Surrogate-model predictions

ScPd3(100) on ZnIn2Se4(001) / surrogate r2SCAN+rVV10 (remark: this method failed a lab check: work of separation) / work of separation 2.14 J m-2
hexagonal ZnS(0001)A [4H polytype] on CdCl2(0001) / surrogate r2SCAN+rVV10 / work of separation 0.21 J m-2
Nb3Ge(110) on HfMo2(110) / surrogate r2SCAN+rVV10 / work of separation 6.1 J m-2
Ta(111) on Fe(100) / surrogate r2SCAN+rVV10 / work of separation 4.61 J m-2